Compound  Space group  System  Functional  Remark  Result
Mg9Zn2Ga9Ni4Au2  P-62m, hexagonal  -  ML-r²SCAN  -  estimated band gap 0.00 eV
CrPS4 (chromium thiophosphate)  C2/m, monoclinic  at T = 300 K  ML-r2SCAN+rVV10  -  isotopically pure lattice thermal conductivity 11.2 W/(m K)
1L-MoSi2N4/TiC(100)  -  -  ML-r2SCAN+rVV10 with HSE06 band edges  this method failed a lab check  electron barrier 0.77 eV
SiGePt2Rh2  Imm2  (103) surface  ML-r²SCAN  -  work function 4.95 eV
Te4MgAl  P4/mmm, tetragonal  -  ML-r²SCAN  -  shear modulus 14.9 GPa
LaI2N3  P-3m1, trigonal  -  ML-GGA-PBEsol  -  shear modulus 6.5 GPa
Ba4Sr2Zn3O9  Cmmm, orthorhombic  -  ML-r²SCAN  without LO-TO splitting  highest zone-center phonon 607 cm⁻¹
Pm-3n Mo3Ge(110) on top of Ia-3 Lu2O3(110)  -  -  ML-r2SCAN+rVV10 with HSE06 band edges  this method failed a lab check  electron barrier 1.56 eV
Tl2Po2Ge2O7  P-3m1  -  ML-r²SCAN  -  formation energy -1.26 eV per atom
Mg2VB5  Cmcm, orthorhombic  (100) face  ML-r²SCAN  -  surface energy 2.16 J/m²
RbLaS4  P4/nbm, tetragonal  -  ML-r2SCAN+rVV10  -  formation energy -1.50 eV per atom
junction between BaxPb1−xHfO3 (x = 0.5) and BaZrxTi1−xO3 (x = 0.25) grown on PbSnO3(001)  -  -  an ML model of a dielectric-dependent hybrid + spin-orbit coupling  this method failed a lab check  electron barrier from the first layer into the second -1.25 eV